compound & symmetry & method & static dielectric constant \\
\hline
samarium(III) telluride & Pnma & ML-r²SCAN & 20 \\